These calculated values have been blurred a little, so none is exact

Q: What does approximate HSE06 hybrid DFT give for Clᵢ migration in carborundum (SiC) (F4̄3m, cubic) (3C, charge state -1) (remark: At the lowest form or the saddle a carrier is only weakly bound, and spreads over much of the supercell)?
A: The migration barrier for 3D percolation is 2.09 eV.

Q: What does approximate HSE06 hybrid DFT give for Fe migration by the interstitial mechanism in TiO2 (P42/mnm) (rutile, charge +3, unpaired electrons: 3) (remark: The test that the top is a first-order saddle didn't settle; If the spin changes on the way, to 5 unpaired electrons, the barrier in r2SCAN could be as low as 0.20 eV; In HSE06 the form with 5 unpaired electrons is 0.30 eV lower, and its own barrier is 0.24 eV)?
A: The ΔEm ([0 0 1] direction) is 0.76 eV.

Q: What does approximate r2SCAN meta-GGA give for Cl migration by the vacancy mechanism in SrTiO3 (I4/mcm) (tetragonal, on O's site, paired with a vacancy of O, charge +3) (remark: The guest and the vacancy have formal charges of one sign, so they may repel, and be kept together only by the definition)?
A: The migration barrier for 3D percolation is 0.53 eV.

Task: estimate the approximate r2SCAN meta-GGA result for vacancy-assisted diffusion of substitutional La on In sites in diindium trioxide (In₂O₃) (Ia3̄, cubic) (bixbyite, charge state -3).
Answer: migration barrier for 3D percolation 2.8 eV